Machine-learning estimates, not calculations

At the surrogate HSE06 level, Te on O's site next to Zr on Hf's site in HfO2 (Pca21) (remark: shallow levels aren't counted) shows a transition level below conduction band (+6/+4) of 5.29 eV. According to estimated HSE06, Al on C's site next to B on C's site in 4H-SiC (P63mc) (remark: shallow levels aren't counted) has a transition level above valence band (+2/+1) of 0.25 eV.